Estimates for ideal, clean interfaces

Fm-3m HfN(100) on P6/mmm ScB2(10-11) | ML-predicted r²SCAN+rVV10 | work of separation (WoS): 2.12 J m⁻²
I-42m Cu2HgGeS4(001) on P-43m Cu3TaSe4(110) | ML-predicted r²SCAN+rVV10 | work of separation (WoS): 0.55 J m⁻²